Crystal & Symmetry & System & Functional & Remark & Result \\
\hline
InPO4 & Cmcm & Cl on O's site & ML-r2SCAN with HSE06 band edges & further charges may be stable & transition level above valence band (+1/0) 4.0 eV \\
Ni₃BAs & C2/m & - & ML-r2SCAN meta-GGA & - & bulk modulus 179 GPa \\
DyPtSi & Pnma & - & ML-r2SCAN meta-GGA & - & shear modulus 70 GPa \\
NbPdAg & P-62m & - & ML-PBEsol+SOC & - & resistivity at 300 K 31 μΩ cm \\
MgRh2 & P63/mmc & neutral Mg vacancy, Mg-rich & ML-r2SCAN meta-GGA & - & defect formation energy 2.8 eV \\
CaTaO₂N & I4/mcm & - & ML-r2SCAN meta-GGA & - & mean electron mass 0.4 electron masses \\
Na₈Gd₂Y₃Pu₃S₁₆ & P2/m & - & ML-r2SCAN+rVV10 & - & estimated band gap 0.7 eV \\
Ba₅Sr₇ & Pmm2 & - & ML-r2SCAN meta-GGA & - & bulk modulus 10 GPa \\
amorphous Mg₂₇.₁Ti₈.₁Si₇.₂O₅₇.₆ & - & - & ML-r2SCAN meta-GGA & a learned potential made the glass & estimated gap with tail states 3.4 eV \\
Nb4AgGaC2 & P-6m2 & Ag and Ga on each other's sites, charge: 0 & ML-r2SCAN meta-GGA & - & energy to exchange two nearby atoms 0.4 eV \\
VSi₂/F-terminated diamond(001) & - & - & ML-r2SCAN meta-GGA & - & interface energy -1.9 J/m² \\
monolayer ZrNCl on Ta(100) & - & - & ML-r2SCAN+rVV10 & - & unrelaxed work of separation 1.2 J/m² \\
RuAl(110) contact on AlN(112̄0) & - & - & ML-r2SCAN+rVV10 with HSE06 band edges & this method failed a lab check & electron barrier 3.0 eV \\
amorphous Al₁₉.₁Ta₁₅.₇O₆₀N₅.₂ & - & - & ML-r2SCAN+rVV10 & a learned potential made the glass & formation energy -3.0 eV/atom \\
Na₂CdSnS₄ & I4̄ & - & ML-r2SCAN meta-GGA & - & bulk modulus 31 GPa \\
amorphous Si₁₆.₆Al₁₂.₄Hf₆.₄O₆₄.₆ & - & - & ML-r2SCAN meta-GGA & a learned potential made the glass & static dielectric constant 7.0 \\
BaZn₂(AsS₄)₂ & P2₁/c & Zn-on-Ba antisite defect (Zn_Ba) & ML-r2SCAN with HSE06 band edges & further charges may be stable & transition level above valence band (+1/0) 0.5 eV \\
InI(111) grown on KNbO₃(010) & - & - & ML-r2SCAN+rVV10 with HSE06 band edges & - & valence offset (film less substrate) 3.1 eV \\
H-doped Ag at 900 K & - & - & ML-r2SCAN meta-GGA & - & free energy of segregation to grain boundaries 0.0 eV \\
monolayer ZrNCl on Td-WTe2 & - & - & ML-r2SCAN+rVV10 & - & unrelaxed work of separation 0.2 J/m² \\
Al₀.₃₇₅Ga₀.₆₂₅As₀.₆₂₅P₀.₃₇₅–HgₓMg₁₋ₓSe (x = 0.1875) heterointerface on InP(001) & - & - & ML-HSE06+SOC & this method failed a lab check & hole barrier from the first layer into the second 1.2 eV \\
MgHgAl₂GeTe₃ & Pc & - & ML-HSE06 with spin-orbit coupling where it matters, averaged at 300 K, over all directions & - & mean hole mass in HSE06 0.5 mₑ \\
Ti4TaN5 & P63/mmc & - & ML-HSE06 hybrid DFT & - & estimated band gap 0.0 eV \\
SrY₁₀Ni₆Bi₄Pt₂ & C2/m & - & ML-r2SCAN meta-GGA & - & estimated band gap 0.0 eV \\
ordered inverse spinel Mg₂TiO₄ & - & - & ML-HSE06 hybrid DFT & - & electronic permittivity 3.6 \\
amorphous Si₂₀.₆Mg₁₉O₆₀.₃ & - & - & ML-r2SCAN meta-GGA & a learned potential made the glass & formation energy -2.9 eV/atom \\
CaSi on InGaAs2(001) & - & - & ML-r2SCAN meta-GGA & - & interface energy -0.6 J/m² \\
CrCo₃Ni₂ & C2/m & - & ML-r2SCAN meta-GGA & - & energy of formation 0.1 eV per atom \\
CaSc₂TiO₆ & R3 & Li at the Ca position (Li_Ca), in the growth that favours it most & ML-r2SCAN with HSE06 band edges & further charges may be stable & formation energy with Fermi level in mid gap -0.2 eV \\
Ti₅Te₄/Ge(111) & - & - & ML-r2SCAN with HSE06 band edges & this method failed a lab check & electron barrier 0.6 eV \\
enargite-type Cu₃PS₄ & - & Cu vacancy (V_Cu) diffusion, ion charge: 1, path: the easiest & ML-r2SCAN on a learned potential's paths & - & migration barrier 0.8 eV \\
β-Al1.25In0.25Ga0.5O3/β-Al1.25Ga0.75O3 on β-Al0.5Ga1.5O3(010) & - & - & an ML model of a dielectric-dependent hybrid+SOC & this method failed a lab check & electron barrier from the first layer into the second 0.6 eV \\